Compound, Method, Remark, Result
In0.875Al0.125As0.0625P0.9375/zinc telluride heterostructure (substrate: ZnTe(001)), ML-HSE06 + spin-orbit coupling, this method failed a lab check, valence band step from ZnTe to In0.875Al0.125As0.0625P0.9375 -0.21 eV
hexagonal AuSn (10-10) on top of orthorhombic cesium sulfide (001), ML-r2SCAN+rVV10 with HSE06 band edges, this method failed a lab check, electron barrier height 1.73 eV